Estimated by a model fitted to DFT

We ran ML-estimated HSE06 on one Be atom in place of a host Si atom immediately neighbouring an interstitial N atom in 4H-SiC and found that its binding energy at E_F = mid-gap is 1.96 eV.